Machine-learning estimates, not calculations

Compound	Theory	Remark	Work of separation [J/m²]
CuPd(110) in contact with CaCO₃(101̄4)	estimated r2SCAN+rVV10	this method failed a lab check: a work of adhesion's change between two substrates	0.73
rhombohedral Pt₃Te₄(0001) on a tetragonal ZnGeAs₂(110) substrate	estimated r2SCAN+rVV10	this method failed a lab check: work of separation	0.35